# Values estimated by a neural network for known or invented materials (not calculations)

KSrF₃ (space group Pnma, orthorhombic), V_F defect | ML-HSE06 (remark: further charges may be stable) | transition level above valence band (+1/0): 6.94 eV
Ca₂ZnAs₂ (space group Ibam, orthorhombic), Se_As defect | ML-r²SCAN with HSE06 band edges (remark: further charges may be stable) | transition level above valence band (+1/0): 1.21 eV